Within ML-r²SCAN with HSE06 band edges, a Ta-for-Ga substitution in HgGa$_{4}$P$_{4}$Se (R3m) (Δμ at the growth limit of lowest defect ΔH$_{f}$) (remark: further charges may be stable) is found to have an E$_{f}$(q = -1, E$_{F}$ = E$_{VBM}$) of 4.68 eV.